Machine-learning estimates, not calculations

## Bi2Te3 (0001) (R-3m) covered by HfRu (111) (Pm-3m)
ML-predicted r2SCAN+rVV10 results
remark: this method failed a lab check: work of separation
W_sep: 2.31 J m-2

## AgCl (100) (Fm-3m) covered by Pt2Si (100) (I4/mmm)
ML-predicted r2SCAN+rVV10 results
remark: this method failed a lab check: work of separation
W_sep: 1.26 J m-2

## Cr3Si (100) (Pm-3n) covered by Nb2C (100) (Pnma)
ML-predicted r2SCAN+rVV10 results
W_sep: 4.9 J m-2

## SrMg2N2 (0001) (P-3m1) covered by LiO (10-12) (P63/mmc)
ML-predicted r2SCAN+rVV10 results
W_sep: 1.54 J m-2

## P63/mmc InGaO3(10-10) on R-3m KLuS2(0001)
ML-predicted r2SCAN+rVV10 results
W_sep: 0.54 J m-2

## Hf3Si2 (111) (P4/mbm) covered by Ir2P (100) (Fm-3m)
ML-predicted r2SCAN+rVV10 results
W_sep: 5.89 J m-2

## Be(0001) on CdF2(111) (fluorite structure)
ML-predicted r2SCAN+rVV10 results
remark: this method failed a lab check: a work of adhesion's change between two substrates
W_sep: 0.8 J m-2

## PtGe (101) (Pnma) covered by VB2 (10-11) (P6/mmm)
ML-predicted r2SCAN+rVV10 results
W_sep: 2.41 J m-2

## NbAu2 (10-10) (P6/mmm) covered by Rh (110) (Fm-3m)
ML-predicted r2SCAN+rVV10 results
W_sep: 5.99 J m-2

## I4/mmm NbGa3(001) on Pm-3m YZn(100)
ML-predicted r2SCAN+rVV10 results
W_sep: 2.81 J m-2

## ZrSiO4 (110) (I41/amd) covered by HfN (100) (Fm-3m)
ML-predicted r2SCAN+rVV10 results
remark: this method failed a lab check: work of separation
W_sep: 1.35 J m-2

## Pnnm RuP2(010) on P2/c InNbO4(010)
ML-predicted r2SCAN+rVV10 results
W_sep: 1.31 J m-2

## MgSiAs2 (101) (I-42d) covered by NbGa3 (001) (I4/mmm)
ML-predicted r2SCAN+rVV10 results
remark: this method failed a lab check: work of separation
W_sep: 1.71 J m-2

## Sc2C (0001) (P-3m1) covered by ErMg (110) (Pm-3m)
ML-predicted r2SCAN+rVV10 results
W_sep: 2.17 J m-2

## Cmcm TiSi2(010) on Pm-3m Sc3InN(100)
ML-predicted r2SCAN+rVV10 results
W_sep: 2.76 J m-2

## HfO2 (10-1) (P21/c) covered by MgSiN2 (100) (Pna21)
ML-predicted r2SCAN+rVV10 results
W_sep: 2.42 J m-2

## InGaAs2 (100) (P-4m2) [zincblende (110)] covered by LuRh2 (110) (Fd-3m)
ML-predicted r2SCAN+rVV10 results
remark: this method failed a lab check: work of separation
W_sep: 2.67 J m-2

## Pn-3m SiC2N4(100) on Fm-3m Li2Te(110)
ML-predicted r2SCAN+rVV10 results
W_sep: 1.19 J m-2

## I41/amd YSi2(001) on I4/m Nb5Te4(110)
ML-predicted r2SCAN+rVV10 results
W_sep: 0.99 J m-2

## Pm-3m Ni3Ge(111) on Pm-3m LaPd3(111)
ML-predicted r2SCAN+rVV10 results
W_sep: 2.93 J m-2

## Ca3VN3 (100) (Cmcm) covered by ZrO2 (100) (Pca21)
ML-predicted r2SCAN+rVV10 results
W_sep: 1.41 J m-2

## PtSi (011) (Pnma) covered by PaIr3 (100) (Pm-3m)
ML-predicted r2SCAN+rVV10 results
W_sep: 4.27 J m-2

## FeSn (20-21) (P6/mmm) covered by C (0001) (P63/mmc)
ML-predicted r2SCAN+rVV10 results
W_sep: 0.1 J m-2

## SrZn2P2 (0001) (P-3m1) covered by RuB2 (001) (Pmmn)
ML-predicted r2SCAN+rVV10 results
remark: this method failed a lab check: work of separation
W_sep: 2.32 J m-2

## PbTe (111) (Fm-3m) covered by Pt (110) (Fm-3m)
ML-predicted r2SCAN+rVV10 results
remark: this method failed a lab check: work of separation
W_sep: 2.24 J m-2

## IrF3 (01-12) (R-3c) covered by Ru (0001) (P63/mmc)
ML-predicted r2SCAN+rVV10 results
remark: this method failed a lab check: work of separation
W_sep: 1.83 J m-2

## P-3m1 PdTe2(0001) on Pm-3m MgAu(111)
ML-predicted r2SCAN+rVV10 results
W_sep: 1.26 J m-2

## Cu2O (110) (Pn-3m) covered by Cu (110) (Fm-3m)
ML-predicted r2SCAN+rVV10 results
remark: this method failed a lab check: work of separation
W_sep: 2.66 J m-2

## Pm-3m TbMg(110) on Cmcm BaPd(010)
ML-predicted r2SCAN+rVV10 results
W_sep: 0.96 J m-2

## NbN (10-12) (P-6m2) covered by Ag (100) (Fm-3m)
ML-predicted r2SCAN+rVV10 results
W_sep: 2.8 J m-2

## Cmcm Zr3AlN(021) on Fm-3m MgO(100)
ML-predicted r2SCAN+rVV10 results
remark: this method failed a lab check: work of separation
W_sep: 1.21 J m-2

## Ag3PO4 (100) (P-43n) covered by PdSe2 (001) (Pbca)
ML-predicted r2SCAN+rVV10 results
W_sep: 0.77 J m-2